Machine-learning estimates, not calculations

compound  method  remark  result
hexagonal Ti2AlC(0001)/cubic Mg2Ge(110) stack  ML-predicted r²SCAN+rVV10  this method failed a lab check: work of separation  separation work 2.69 J m⁻²
FeSi-type PdGa(100)/cubic PbSe(100) stack  ML-predicted r²SCAN+rVV10  this method failed a lab check: work of separation  separation work 0.94 J m⁻²
Fm-3m LuS(100) on Pm-3m BaMoO3(100)  ML-predicted r²SCAN+rVV10  -  separation work 2.09 J m⁻²
face-centered cubic Ac(111)/L12 NbRh3(100) stack  ML-predicted r²SCAN+rVV10  -  separation work 3.63 J m⁻²
hexagonal Tm(0001)/orthorhombic BaAg2(112) stack  ML-predicted r²SCAN+rVV10  -  separation work 1.95 J m⁻²
tetragonal Ca2ZnN2(001)/rhombohedral BaSnF6(10-10) stack  ML-predicted r²SCAN+rVV10  -  separation work 0.79 J m⁻²
cubic TiN(100)/rhombohedral Bi(01-12) stack  ML-predicted r²SCAN+rVV10  -  separation work 0.77 J m⁻²
tetragonal NbP(101)/FeSi-type PdGa(111) stack  ML-predicted r²SCAN+rVV10  -  separation work 3.05 J m⁻²
P6/mmm LaZn5(0001) on Ibam Ti6Ge5(110)  ML-predicted r²SCAN+rVV10  -  separation work 2.77 J m⁻²
Cmcm TaB(001) on Fd-3m SrPd2(110)  ML-predicted r²SCAN+rVV10  -  separation work 3.51 J m⁻²
cubic CoAl(100)/orthorhombic Gd3GaO6(110) stack  ML-predicted r²SCAN+rVV10  this method failed a lab check: work of separation  separation work 2.01 J m⁻²
tetragonal HfH2(112)/bct In(001) stack  ML-predicted r²SCAN+rVV10  -  separation work 1.55 J m⁻²
Sr(111) on a V-terminated V2AlC(0001) substrate  ML-predicted r²SCAN+rVV10  this method has passed no lab check, and failed one on pairs that react  ideal work of separation (W_sep) 1.9 J m⁻²
monoclinic HfTe3(001)/cubic YPd3(111) stack  ML-predicted r²SCAN+rVV10  -  separation work 1.51 J m⁻²
CsCl-type ErMg(111)/cubic V3Si(110) stack  ML-predicted r²SCAN+rVV10  -  separation work 3.26 J m⁻²
Sb(0001) on YSi(010) (CrB structure)  ML-predicted r²SCAN+rVV10  this method has passed no lab check, and failed one on pairs that react  ideal work of separation (W_sep) 1.21 J m⁻²